A fitted model's guesses (not first-principles results):

NaGa5S8 (sodium gallium sulfide) (space group P-4) / ML-r²SCAN+rVV10 / estimated band gap 2.48 eV
intermetallic Sr2CaPt4Sn3 (space group P-4m2) / ML-r2SCAN meta-GGA / estimated band gap 0.00 eV